Throughout this document, values are a machine-learned model's estimates of what the named functional would produce, not calculations or measurements. Some random noise has been added.

With the ML-estimated HSE06 functional, the binding energy for the nearest-neighbour configuration of substitutional Re on the Ge site and one W atom in an interstitial position in germanium (remark: all defects neutral) works out to about 2.48 eV.
The ML-estimated r2SCAN+rVV10 data give the relaxed separation work (lower of the values for leaving the impurity on the film or on the substrate) for anti-rutile-type Ti2N(111) covered first with 7.8e14 atoms/cm² of Zr and then with Nb(110) (remark: this method has passed no lab check, and failed one on pairs that react) as 2.7 J/m².
Note on the nearest-neighbour configuration of In substituting for Si and an interstitial W atom in SiGe (F-43m): pair binding energy (neutral charge states, negative if unbound) with ML-estimated HSE06 is 0.95 eV.
Result for Co substituting for Mg directly beside a single Sb atom replacing O in MgO (Fm-3m), ML-estimated HSE06 level, binding energy (cost of moving the two defects far apart, all species neutral): 5.12 eV.
The table lists the ML-estimated HSE06 neutral binding energy (referenced to the two isolated neutral defects, positive if pairing is favoured) for a single S atom replacing C in the first coordination shell of P substituting for C in 3C-SiC as 0.79 eV.
